{"formula": "Zn3Ti2O7", "sg": "I4/mmm", "xc": "ML-r2SCAN shifted to the HSE06 gap", "Abbe number (νd)": 19.8}
{"formula": "NdZn2Cu9", "sg": "P63/mmc", "xc": "ML-r2SCAN", "ε2 at 1 eV excluding the intraband (Drude) term": 51.1}